These calculated values have been blurred a little, so none is exact.

Result for the W Σ5(310) GB with a vacancy at its small-volume site, approximate HSE06 (Ansatz, on a learned potential's structure, coarse mesh) level, segregation energy per defect: about -3.7 eV.
Using approximate r²SCAN, we find that the migration barrier (in all three dimensions) for Ge migration by the vacancy mechanism in Nb (Im-3m, bcc, on Nb's site, paired with a vacancy of Nb) is about 0.36 eV.
The approximate r²SCAN migration barrier (in all three dimensions) for Re migration by the vacancy mechanism in TaC (Fm-3m, rock-salt, on Ta's site, paired with a vacancy of Ta) (remark: The lowest form has the vacancy as far from the guest as the definition allows, so they may repel, and be kept together only by the definition) is about 4.3 eV.
The approximate PBE0 data give the transition level above valence band (+2/+1) for a tantalum–lanthanum defect pair (Ta_Hf–La_Hf) in monoclinic HfZrO₄ (No. 7, long-range-ordered alloy) (remark: the host may rearrange around La_Hf–Ta_Hf(+2)) as about 0.68 eV.
Q: What is the approximate r²SCAN transition level above valence band (+1/0) for C on B's site next to a vacancy of N in h-BN (P63/mmc) (remark: C_B–v_N can rearrange into a lower defect)? A: about 2.1 eV.
Going by approximate r²SCAN, the lowest energy found relative to the nearest pair (charge -2, 5.09 Å apart) for a zinc–silicon defect pair (Zn_Ga–Si_Sb) in GaSb should be about -0.39 eV.
For an orthorhombic Sr₃Sn₂O₇(100)/t-ZrO₂(001) heterostructure, the valence offset (film less substrate) at the approximate r2SCAN+rVV10 with HSE06 band edges level of theory is about 0.46 eV.
Evaluating the energy relative to the main interface site (in place of Ge, in the second atomic layer of Ge) for Pb in place of Ge or Si at the interface of Ge on Si(110) (1.59×10¹⁴ per cm²) with approximate r²SCAN gives about -0.03 eV.
Turning to Ga on Si's site next to interstitial H in α-quartz SiO2 (P3221), the approximate r²SCAN metastable transition level above valence band (-1/-2) amounts to about 4.51 eV.
Method: approximate HSE; property: transition level below conduction band (+3/-1); structure: a nitrogen–gallium defect pair (N_O–Ga_Sn) in rutile SnO₂ (remark: Ga_Sn–N_O(+3) has rearranged away from the named sites); value: about 1.42 eV.
Method: approximate PBE0; property: binding energy (positive if they attract) (N_O(-1) + Ta_Zr(+1) → N_O–Ta_Zr(0)); structure: a tantalum–nitrogen defect pair (Ta_Zr–N_O) in monoclinic ZrO₂ (No. 14); value: about 0.29 eV.
The value we adopt for the approximate HSE binding energy (positive if they attract) (between neutral defects) of a sulfur–carbon defect pair (S_As–C_As) in GaAs is 1.8 eV.
Note that the approximate r2SCAN (VASP, relaxed, force limit: 0.01, spin orbit: False) shift of the electron barrier for substitutional Sn on Si site 1 (1 Ge and 3 Si neighbors) in layer 2 of the a-Ti₀.₅₀(Si,Ge)0.50/Si₀.₅Ge₀.₅ interface (sample 13) is -0.03 eV.
Our approximate r²SCAN estimate of the segregation energy (from the interior of AlN) for Sn substituting for Al or Ga at the AlN/GaN(0001) interface (areal density 0.71 × 10¹⁴ cm⁻²) is -0.09 eV.
The approximate HSE prediction for the binding energy (positive if they attract) (Fermi level at mid-gap) of a phosphorus–fluorine defect pair (P_Si–F_C) in 4H-SiC is about 0.13 eV.
The approximate r2SCAN (VASP, relaxed) number for the segregation energy from the bulk of P for Ge in the film (site 6, with 7 Ti and 1 Ge as neighbours) at a contact of amorphous Ti0.50Ge0.50 on Ge, sample 1 is -1.73 eV.
In this work, the binding energy (positive if they attract) (between neutral defects) for Mo on W's site next to P on Se's site in 2H-WSe2 (P63/mmc) at the approximate HSE level is about 0.2 eV.
The approximate r2SCAN+rVV10 with HSE06 band edges prediction for the conduction offset (film less substrate) of a tetragonal Si₃Ge(110) [diamond structure (100)]/orthorhombic Ca₂SnO₄(010) heterostructure is about -0.5 eV.
